formula; space group; functional; predicted bandgap energy [eV]
Na7Mg7Np7WO44; #2; ML-DFT-r2SCAN; 0.8